formula  symmetry  case  theory  remark  result
crystalline NbAl on an amorphous Al2O3 substrate  -  -  ML-r2SCAN meta-GGA  a learned potential made the glass  unrelaxed W_ad 2.2 J/m²
Mo2B2O9  P21/c  at 300 K  ML-r2SCAN meta-GGA  -  κ_L (isotopically pure) 3.0 W/(m·K)